# Machine-learning estimates for possibly hypothetical materials (not simulated directly)

Li<sub>2</sub>CO<sub>3</sub> (001) covered by TiAl (101); ML-r2SCAN+rVV10 with HSE06 band edges; n-SBH: 2.87 eV
Rh(111) on LaInO3(100) (orthorhombic perovskite structure); ML-r2SCAN+rVV10 with HSE06 band edges; n-SBH: 1.84 eV
β-gallia-structured Ga<sub>2</sub>O<sub>3</sub> (100) covered by Cu<sub>3</sub>Au (111); ML-r2SCAN+rVV10 with HSE06 band edges; n-SBH: 0.70 eV
NaTaO<sub>3</sub> (001) covered by TiN (001); ML-r2SCAN+rVV10 with HSE06 band edges; n-SBH: -0.02 eV